Machine-learning estimates, not calculations

[estimated r2SCAN meta-GGA] 3C-silicon carbide, migration of the vanadium interstitial, +4 charge state: migration barrier = 3.19 eV